Within ML-HSE, YScSe₃ (space group R3, No. 146) is found to have an ε∞ of 7.15.

Within ML-HSE, Na5TaO5 (space group Amm2) is found to have an ε∞ of 2.66.

Within ML-HSE, NaNdSi₂Mo₂O₁₂ (space group P1̄, No. 2) is found to have an ε∞ of 3.28.

SeS₃ (space group C2/m, No. 12) was studied in ML-HSE, where its ε∞ equals 4.95.

Within ML-r²SCAN, Ca2GeO4 (space group P-3m1) is found to have an optical dielectric constant calculated with r2SCAN of 3.07.

Within ML-r2SCANh, Sr₄Ta₂O₉ (space group P6̄, No. 174) is found to have an ε∞ of 3.36.

GaCrS₃ (space group P31c, No. 159) was studied in ML-r²SCAN, where its optical dielectric constant calculated with r2SCAN equals 7.03.

DyMoO₄F (space group C2/m, No. 12) was studied in ML-r²SCAN, where its ε∞ equals 3.11.

K₃(B₁₂H₁₂)Br (space group R3̄m, No. 166) was studied in ML-HSE, where its ε∞ equals 2.78.

IrCdTlH₆ (space group P312, No. 149) was studied in ML-r²SCAN, where its optical dielectric constant calculated with r2SCAN equals 5.46.

TlNpSnCl₆ (space group P3̄1c, No. 163) was studied in ML-HSE, where its ε∞ equals 3.41.

ZnBe₂S₃ (space group I4̄m2, No. 119) was studied in ML-r²SCAN, where its optical dielectric constant calculated with r2SCAN equals 5.13.

Ra₂Nb₂O₇ (space group Pna2₁, No. 33) was studied in ML-r²SCAN, where its ε∞ equals 4.63.

ordered Cd₀.₂Zn₀.₈S (space group Fm3̄c, No. 226) was studied in ML-r²SCAN, where its optical dielectric constant calculated with r2SCAN equals 6.44.

Sr₂EuTeAsPb₂Cl₅ (space group Pmm2, No. 25) was studied in ML-r2SCAN and r2SCAN+rVV10, where its ε∞ equals 5.93.

CdCO₃ (space group R3̄c, No. 167) was studied in ML-r²SCAN, where its ε∞ equals 3.13.